Surrogate-model predictions

Compound; Symmetry; System; Method; Result
wurtzite BeO; -; K substituting for Be next to a V_O vacancy; ML-HSE06; pair binding energy at total charge +3 2.59 eV
α-quartz GeO2; P3121; first-neighbour pair formed by an interstitial Li atom and Lu occupying one Ge site; surrogate HSE06; fixed-charge binding energy for Lu_Ge(-1) + Li_i(+1) → Lu_Ge–Li_i(0) 1.12 eV
wurtzite AlN; -; La at a site normally held by Al adjacent to the Mn_Al substitutional defect; estimated HSE06; fixed-charge binding energy for La_Al(0) + Mn_Al(-1) → La_Al–Mn_Al(-1) 0.11 eV
α-quartz SiO2; -; Li_Si-F_i complex; surrogate HSE06; charge-conserving binding energy for Li_Si(+1) + F_i(+1) → Li_Si–F_i(+2) 1.55 eV